Machine-learning estimates, not calculations

1. Fm-3m Ir(110)/P2/c MgWO4(010) junction: ML-estimated r2SCAN+rVV10 (remark: this method failed a lab check: work of separation) work of separation 1.02 J/m²
2. Fd-3m HfW2(111) on Aea2 Si2CN4(100): ML-estimated r2SCAN+rVV10 (remark: this method failed a lab check: work of separation) work of separation 2.76 J/m²
3. Pm-3m HfRu(111)/P63/mcm Ta5N6(0001) junction: ML-estimated r2SCAN+rVV10 work of separation 3.59 J/m²
4. Pm-3m HfIr3(110) on Pnma PtSi(101): ML-estimated r2SCAN+rVV10 work of separation 4.49 J/m²
5. Pd(001) on LiF(110): ML-estimated r2SCAN+rVV10 (remark: this method failed a lab check: a work of adhesion's change between two substrates) work of separation 0.64 J/m²
6. P4/nmm LaCuOSe(101)/Fm-3m Mg2Sn(111) junction: ML-estimated r2SCAN+rVV10 work of separation 0.95 J/m²
7. R-3m Sb2Te3(0001)/Fm-3m HfO2(111) junction: ML-estimated r2SCAN+rVV10 work of separation 0.31 J/m²
8. Pt(111) on Mo-ended Mo3Si(001): ML-estimated r2SCAN+rVV10 (remark: this method has passed no lab check, and failed one on pairs that react) work of separation 4.55 J/m²